Crystal	Symmetry	Method	Result
K₂NbBr₂Cl₄	C2/m	ML-r2SCAN+rVV10	valence-band hole effective mass 9 m₀
Y3NiBi3F10	P-1	ML-r2SCAN+rVV10	valence-band hole effective mass 0.8 m₀
NaMn2NS	P4mm	ML-r²SCAN	valence-band hole effective mass 1.4 m₀
Li₈USe₆	R-3	ML-HSE06 with spin-orbit coupling where it matters, averaged at 300 K, over all directions	direction-averaged hole mass from HSE06 7 m₀
BaPr₂PtO₅	P4/mbm	ML-r²SCAN	valence-band hole effective mass 2.6 m₀
Cs₂LiAlSb₂	Ibam	ML-r2SCAN+rVV10	valence-band hole effective mass 0.8 m₀
KMnNiO₃	Pnma	ML-r²SCAN	valence-band hole effective mass 5 m₀
cerium tantalate (CeTaO₄)	I4₁/a	ML-r2SCAN+U	valence-band hole effective mass 34 m₀
C₅F₉Cl₂N₃	P2₁/c	ML-r2SCAN+rVV10	valence-band hole effective mass 13 m₀
Sr2Sn3S8	R-3m	ML-r2SCAN+rVV10	valence-band hole effective mass 1.4 m₀
W3S7	P2	ML-r2SCAN+rVV10	valence-band hole effective mass 1.2 m₀
Tl₂RuN₂F₄	C2/m	ML-r²SCAN	valence-band hole effective mass 2.4 m₀